Estimated by a model fitted to DFT

Compound; Symmetry; System; Theory; Result
HfSiO4; I41/amd; Mo migration by the interstitial mechanism, zircon-type, charge 0; estimated r²SCAN; migration barrier 0.92 eV
bixbyite indium sesquioxide; -; zirconium–sulfur complex (Zr_In–S_O); ML-HSE; binding energy Eb ((S_O–Zr_In)⁷⁺ from S_O⁶⁺ + Zr_In⁺, isolated defects minus complex) -1.63 eV